Neural-network predictions for real and hypothetical materials (not simulated directly):

Co₂Rh₅Pt₂ (space group No. 12) / ML-HSE06 / predicted bandgap energy: 0.0 eV